Approximate values from a learned model (not simulated directly).

Within ML-r²SCAN, the orthorhombic Cs₃Ge₇S₁₈Y₃(100) surface (space group Cmc2₁) is found to have an ionization energy of 4.83 eV.
the cubic BCa₃Sb(100) surface (space group Pm3̄m) was studied in ML-r²SCAN, where its surface energy γ equals 0.58 J/m².